Machine-learning estimates, not calculations

## BAs, mobile interstitial Si in the 0 charge state, zinc-blende
ML-r2SCAN results
hopping barrier for long-range diffusion: 1.21 eV

## zinc-blende SiGe (space group F-43m), one Mg atom in place of a host Si atom in the first coordination shell of a single Si vacancy, an ordered alloy
ML-predicted HSE06 results
binding energy of the pair in charge state -3: -0.15 eV

## diamond-cubic Ge (space group Fd-3m), As on Ge's site next to interstitial vanadium (V, which isn't a vacancy)
ML-estimated DFT-HSE06 results
binding energy (positive if they attract) (between neutral defects): 0.44 eV

## cubic GaAs, Br occupying one As site directly beside Mg occupying one Ga site
ML-estimated HSE06 results
remark: shallow levels aren't counted
(+1/-1) level measured from the valence band maximum: 1.28 eV

## ferroelectric orthorhombic HfO2, Y_Hf substitution beside a K_Hf substitution
ML-HSE06 results
binding energy (positive if they attract) (K_Hf(+1) + Y_Hf(0) → K_Hf–Y_Hf(+1)): 0.35 eV

## zinc-blende ZnSe, F(Se) diffusing via V(Se) in charge state +1
ML-estimated HSE06 results
migration barrier: 2.32 eV

## 4H-SiC, Au on C's site next to interstitial Li
ML-predicted HSE06 results
remark: shallow levels aren't counted
0/-1 level relative to the VBM: 1.96 eV

## HfZrO4 (space group Pc), extra Li atom between lattice sites paired with Co at an interstitial site at nearest-neighbour distance, an ordered alloy
surrogate HSE06 results
binding energy when E_F lies at mid-gap: -0.02 eV

## diamond, substitutional In on the C site immediately neighbouring O at a site normally held by C
surrogate HSE06 results
binding energy of the -2 complex: 3.55 eV

## crystalline InGaZnO4, with Ga and Zn ordered in rows, one P atom in place of a host Zn atom paired with a vacant Zn site at nearest-neighbour distance
ML-HSE06 results
binding energy (positive if they attract) (P_Zn(+3) + v_Zn(-1) → P_Zn–v_Zn(+2)): 1.85 eV

## Al2O3 (space group C2/m), Sc migration by the interstitial mechanism, θ-phase, charge +1
ML-predicted HSE06 results
diffusion barrier: 0.96 eV

## sphalerite ZnTe, 1NN complex of Ni at an interstitial site with La substituting for Zn
surrogate HSE06 results
complex binding energy for total charge +2: -0.21 eV

## 2H-WS2, nearest-neighbor pair of a Si_W substitution and O substituting for S
ML-HSE06 results
remark: shallow levels aren't counted
(-1/-2) level measured from the valence band maximum: 0.73 eV

## Ga2O3, Ga-site Sr with an adjacent Ga vacancy carrying total charge -4, β-phase
estimated r2SCAN results
activation energy for migration: 2.32 eV

## wurtzite AlN, Sn substituting for Al paired with a missing N atom
surrogate HSE06 results
remark: shallow levels aren't counted
energy of the -2/-3 transition above the valence band top: 5.38 eV

## beta-Si3N4, Be_Si-Na_Si complex
surrogate HSE06 results
energy gain upon Be_Si(-2) + Na_Si(-1) → Be_Si–Na_Si(-3): -0.15 eV

## wurtzite BeO, Na on Be's site next to a vacancy of Be
ML-predicted HSE06 results
association energy for Na_Be(-1) + v_Be(-1) → Na_Be–v_Be(-2): 0.46 eV

## zinc-blende GaP, Se_P-Ni_i pair
surrogate HSE06 results
energy released by the reaction Se_P(+1) + Ni_i(0) → Se_P–Ni_i(+1): 0.04 eV

## wurtzite GaN, Si_N-Li_i complex
estimated HSE06 results
E_B (neutral): 2.51 eV

## silicon, nearest-neighbour configuration of the Mn_i defect and an extra Ni atom between lattice sites
ML-HSE06 results
energy lowering upon pairing, Mn_i(+1) + Ni_i(0) → Mn_i–Ni_i(+1): 0.32 eV

## bulk 2H-MoS2, substitutional Si on the S site as a nearest neighbour of substitutional Y on the Mo site
ML-HSE06 results
remark: shallow levels aren't counted
ε(-1/-2) above the valence band maximum: 0.82 eV

## monoclinic ZrO2 (space group P21/c), complex of a S atom occupying an O site and a H atom at an interstitial site
estimated HSE06 results
association energy for S_O(0) + H_i(+1) → S_O–H_i(+1): 0.31 eV

## CaF2 (space group Fm-3m), one Ti atom in place of a host Ca atom as a nearest neighbour of substitutional La on the Ca site
ML-predicted HSE06 results
complex binding energy for total charge +2: -0.18 eV

## ZnS (space group F-43m), interstitial Ru atoms, q = +3, zinc-blende
ML-r2SCAN results
migration barrier: 1.21 eV

## bixbyite In2O3, one C atom in an interstitial position immediately neighbouring one N atom in place of a host O atom
surrogate HSE06 results
energy lowering upon pairing, N_O(-1) + C_i(+4) → N_O–C_i(+3): 3.28 eV

## BN (space group F-43m), substitutional zirconium on the boron sublattice paired with an extra, interstitial copper atom
ML-HSE06 results
binding energy evaluated at mid-gap: -0.09 eV

## AlAs, Ru on interstitial sites in charge state +1, zinc-blende
estimated HSE06 results
rate-limiting migration barrier: 0.91 eV

## hexagonal La2O3, Ag on La's site next to Zn on La's site
estimated HSE06 results
fixed-charge binding energy (q = -3): 0.07 eV

## ZB InP, Cu in place of one In atom beside a B_In substitution
surrogate HSE06 results
energy released by the reaction B_In(0) + Cu_In(0) → B_In–Cu_In(0): 0.09 eV

## alpha-quartz GeO2 (space group P3121), As on O's site next to interstitial C
ML-HSE06 results
remark: shallow levels aren't counted
+3/+2 thermodynamic level (from VBM): 1.14 eV

## bcc Nb, Mg_Nb bound to a nearest-neighbour Nb vacancy
estimated r2SCAN results
hopping barrier for long-range diffusion: 0.88 eV

## orthorhombic Si2N2O, +2 state of the interstitial Sn atom
surrogate HSE06 results
migration barrier: 1.08 eV